MgCaGe in I4/mcm | ML-r²SCAN shifted to the HSE06 gap | refractive index along the c axis at 589 nm 5.24
Ga3CoMg4 in Pmm2 | ML-DFT-r2SCAN | elastic constant C66 43.3 GPa